## Ta$_{3}$Se$_{4}$ (space group P6$_{3}$/m)
ML-r2SCAN results
zero-point energy correction: 30.3 meV/atom

## Na$_{3}$H$_{8}$ (space group P2$_{1}$/c)
ML-r2SCAN results
E-modulus: 31.5 GPa

## Ba2CuPd4Zn3 (space group P-4m2)
ML-r2SCAN results
D(E$_{F}$): 0.331 per eV per atom

## K$_{2}$Na$_{2}$YF$_{7}$ (space group P-1)
ML-r2SCAN results
electron effective mass m$_{e}$* along the c direction: 0.59 m_e

## Al3Sc(111) on HfO2(−111) (baddeleyite structure)
ML-r²SCAN+rVV10 results
equilibrium interfacial distance d$_{0}$: 1.54 angstrom

## MnPd$_{2}$O$_{6}$ (space group P6$_{1}$22)
ML-HSE06 results
V/N: 11.3 Å^3/atom

## Hf$_{15}$NiO$_{32}$ (space group P1)
ML-r²SCAN+U and HSE06 results
maximum longitudinal piezoelectric voltage coefficient: 32 mV m/N

## Hf$_{2}$ZrRhPt$_{2}$Al$_{3}$ (space group Amm2)
ML-r2SCAN results
spectral reflectance R(λ) at 650 nm: 53.2 %

## CaIn$_{2}$Se$_{4}$ (space group Cccm)
ML-r²SCAN and r²SCAN+rVV10 results
birefringence δ: 0.395

## LiBaCl$_{3}$ (space group Pnma)
ML-r²SCAN shifted to the HSE06 gap results
theoretical maximum power conversion efficiency of a 0.5 μm thick solar cell from direct absorption: 0.0 %

## La2Gd3Sn6Sb3Rh6 (space group R-3m)
ML-r2SCAN results
formation energy per atom including spin-orbit coupling: -0.85 eV per atom

## Y$_{3}$Sc$_{2}$Ga$_{3}$O$_{12}$ (space group Ibca)
ML-r2SCAN results
E$_{coh}$ with spin-orbit coupling: 6.37 eV per atom

## Ba$_{4}$RuH$_{10}$ (space group Cmmm), at a temperature of 300 K
ML-r2SCAN results
τ$_{median}$ of heat-conducting phonons: 19.8 ps

## KSn(HPO$_{4}$)F (space group Pnma)
ML-r²SCAN and r²SCAN+rVV10 results
reflectivity below the band gap: 0.0675

## BaRu$_{2}$Ge$_{2}$ (space group Fddd)
ML-r2SCAN results
bulk modulus (K): 104 GPa

## NdSrAsO (space group P4/nmm)
ML-r2SCAN results
remark: 4f levels left out
predicted V(dE_g/dV): 1.43 eV

## Cu$_{2}$Co$_{3}$ (space group I4/mmm)
ML-r2SCAN results
current spin polarization: 62 %

## Ti$_{7}$FeC$_{6}$N$_{2}$ (space group Fm-3m)
ML-r2SCAN results
ρ: 5.21 g cm⁻³

## RbBrO$_{2}$F$_{2}$ (space group Cmcm)
ML-HSE06 results
α$_{e}$: 8.3 Å³ per formula unit

## Ba$_{2}$Cu$_{4}$In$_{3}$Ge (space group P-4m2)
ML-r2SCAN results
spectral reflectance R(λ) at 550 nm: 63.2 %

## InGeSe$_{3}$ (space group C2/m)
ML-r²SCAN + spin-orbit coupling results
spin-splitting energy ΔE (VB): 0.00 meV

## ordered YAl$_{0.75}$Ga$_{0.25}$I$_{6}$ (space group P-1)
ML-r²SCAN+rVV10 and r²SCAN results
polaron binding energy for electrons: 58 meV

## Ag$_{4}$SiTe$_{4}$ (space group Pnma)
ML-r²SCAN shifted to the HSE06 gap results
theoretical maximum power conversion efficiency of a 0.5 μm thick solar cell from direct absorption: 26.1 %

## CsAgMgS$_{2}$ (space group Cmme)
ML-r²SCAN + spin-orbit coupling results
valence-band spin-splitting strength α$_{v}$: 0.0000 eV Å

## V$_{4}$Mo$_{8}$PtAu$_{5}$N$_{7}$ (space group P-6m2)
ML-r2SCAN results
C$_{11}$: 444 GPa

## Bi$_{4}$Si$_{3}$O$_{12}$(110) (I-43d) on Mg$_{2}$Si(111) (Fm-3m)
ML-r²SCAN+rVV10 with HSE06 band edges results
CBO (Bi$_{4}$Si$_{3}$O$_{12}$ − Mg$_{2}$Si): 1.09 eV

## Mg$_{10}$VO$_{12}$ (space group C2)
ML-r²SCAN+U and HSE06 results
maximum clamped-film piezoelectric constant e$_{31}$,f: 0.285 C m⁻²

## Fr$_{4}$Rb$_{6}$Te$_{2}$W$_{3}$O$_{20}$ (space group Pnc2)
ML-HSE06 results
predicted E$_{g}$^dir (with SOC): 4.23 eV

## Ba$_{3}$Al$_{2}$Te$_{6}$ (space group C2/c), at a temperature of 300 K
ML-r²SCAN+rVV10 results
cutoff frequency for 50% of the phonon heat transport: 23.4 1/cm

## Y3Mg2Sn4 (space group C2/m)
ML-r2SCAN results
Re ε$_{r}$ at 633 nm wavelength: 6.6

## ordered Cs$_{0.6}$Rb$_{0.4}$H (space group P2$_{1}$)
ML-r²SCAN + spin-orbit coupling results
conduction-electron spin splitting: 0.1 meV

## Rb2Nb2P2S11 (space group P21/m), neutral P vacancy, P-rich
ML-r²SCAN+rVV10 results
formation energy before relaxation: 6.3 eV